All results below come from a machine-learned surrogate that estimates what the named method would give; none is a calculation or measurement. Some random noise has been added.

[ML-r2SCAN] The relaxed separation work for the Bi(0001)/BiOCl(001) (matlockite structure) boundary decorated with 7.4e14 Zr atoms per square centimetre (remark: not checked against measurements) is about 0.2 J/m².
The ML-HSE06 value of the binding energy (separated minus paired, all defects neutral) for Cl on the O sublattice immediately neighbouring an interstitial Nb atom in SnO2 is about -0.7 eV.
The value we adopt for the ML-HSE06 binding energy of the nearest-neighbour pair of Ni on the Zr sublattice and a single vanadium interstitial in ZrO2 (P21/c) (remark: all defects neutral) is 6.2 eV.
As for the first-neighbour pair formed by a single Au interstitial and F substituting for Si in Si, the pair binding strength (energy by which the neutral pair lies below its separate neutral constituents) with ML-HSE06 comes out at about 3.17 eV.
Next is Na at an interstitial site at the ZrMo2 (relaxed from COD 1522745)/Si(001) interface (remark: an idealized interface), where ML-r2SCAN puts the solute segregation energy (energy with the dopant at its preferred interface site less that with it in the semiconductor) at -1.4 eV.
The value we adopt for the ML-HSE06 binding energy (cost of moving the two defects far apart, all species neutral) of Ba substituting for Zn adjacent to the Br-on-S substitution in zinc-blende ZnS is 0.6 eV.
The ML-HSE06 value of the total association energy (energy released when the vacancy and all dopants come together, all species neutral) for a vacant site bordered by three Te and one In in substitutional positions in Si is 10.09 eV.
Going by ML-r2SCAN, the dopant segregation energy (best interface site relative to the semiconductor interior, negative if the interface is preferred) for B substituting for Si at the Pt2Ge (Fe2P type)/Si(001) interface (remark: an idealized interface) should be about 0.0 eV.
Modelling the nearest-neighbour pair of the Zr interstitial and the C_Hf substitutional defect in HfSiO4 (remark: all defects neutral) with ML-HSE06, one finds that the pairwise binding energy is 7.37 eV.
If ML-r2SCAN is used for an interface between V5Si3 and SiGe(110) containing the vanadium interstitial (remark: an idealized interface), the resulting segregation energy (minimum dopant energy over interface sites minus its energy within the semiconductor) is -3.4 eV.
For a complex of interstitial vanadium and Re at a site normally held by Si at nearest-neighbour separation in SiGe, ordered as zinc blende (the real alloy is random) (remark: all defects neutral), the ML-HSE06 binding energy is 2.5 eV.
Within ML-HSE06, the pair dissociation energy (energy needed to split the neutral pair into isolated neutral defects) for an extra O atom on the monolayer and a vacancy on the Mo sublattice side by side in monolayer MoSe2 comes to 1.73 eV.
In ML-HSE06, the pair binding energy associated with Si (Fd-3m) containing an extra Sc atom between lattice sites and a single vacancy as nearest neighbours (remark: all defects neutral) is about 2.8 eV.
Property: binding energy (drop in energy from two distant neutral defects to one neutral pair); system: an extra Cu atom between lattice sites as a nearest neighbour of the Cl_i defect in germanium; ML-HSE06 value: about 0.8 eV.
Within ML-HSE06, the neutral binding energy (referenced to the two isolated neutral defects, positive if pairing is favoured) for a pair of adjacent defects in silicon comprising vanadium on a host lattice site and Na at a site normally held by Si comes to 2.6 eV.
